| formula | symmetry | case | method | energy to exchange two nearby atoms [eV] |
|---|---|---|---|---|
| Ta-Ag compound Ta₆Ag₇ | R3̄m | paired Ta-on-Ag and Ag-on-Ta antisites, charge: 0 | ML-r2SCAN | 0.95 |